Estimated by a model fitted to DFT

| Compound | Functional | Remark | Work of separation W_sep [J m⁻²] |
|---|---|---|---|
| As(0001) (R-3m)/Zr5Te4(110) (I4/m) | estimated r²SCAN+rVV10 | - | 0.6 |
| Ibam Ba2ZnBi2(010) on Pca21 HfO2(100) | estimated r²SCAN+rVV10 | - | 0.9 |
| Pnma HfSi(001) on I41/amd Mo2N(100) | estimated r²SCAN+rVV10 | - | 3 |
| ScPd3(100) (Pm-3m)/IrO2(110) (P42/mnm) | estimated r²SCAN+rVV10 | - | 3.8 |
| TiN(100) (Fm-3m)/Ge2As2Te5(0001) (P-3m1) | estimated r²SCAN+rVV10 | this method failed a lab check: work of separation | 0.7 |
| MgPd(110) (Pm-3m)/Ni3P(100) (I-4) | estimated r²SCAN+rVV10 | - | 2.8 |
| Pn-3m Cu2O(111) on R-3m Ba3Nb2O8(0001) | estimated r²SCAN+rVV10 | - | 0.6 |
| Cu3Au(111) (Pm-3m)/TlCl(110) (Pm-3m) | estimated r²SCAN+rVV10 | this method failed a lab check: work of separation | 0.8 |
| ZnRh2O4(110) (Fd-3m)/RbAu(110) (Pm-3m) | estimated r²SCAN+rVV10 | - | 1.7 |
| AcH2(110) (Fm-3m)/AgInS2(101) (I-42d) | estimated r²SCAN+rVV10 | this method failed a lab check: work of separation | 1.8 |
| TaC(001) (rock salt type)–Pt3Sn(111) interface | estimated r²SCAN+rVV10 | this method has passed no lab check, and failed one on pairs that react | 2.5 |
| Ag(110) (Fm-3m)/Y6WO12(11-20) (R-3) | estimated r²SCAN+rVV10 | this method failed a lab check: work of separation | 0.8 |
| LaScO3(001) (orthorhombic perovskite type)–CuAu(101) interface | estimated r²SCAN+rVV10 | this method failed a lab check: a work of adhesion's change between two substrates | 1.1 |
| TbMg(100) (Pm-3m)/CuGaO2(01-12) (R-3m) | estimated r²SCAN+rVV10 | this method failed a lab check: work of separation | 2.7 |
| Pnnm PtGe2(010) on I4/mcm Mo2B(101) | estimated r²SCAN+rVV10 | - | 3.3 |
| Fm-3m YB12(110) on I41/a CaMoO4(001) | estimated r²SCAN+rVV10 | this method failed a lab check: work of separation | 2 |